Values estimated by a neural network for materials that may not exist (not first-principles results).

[ML-r²SCAN] GaLi2H7 (C2/c): m_e* = 0.64 m_0
[ML-HSE06] GaCaSiN3 (C222): estimated band gap E_g = 4.34 eV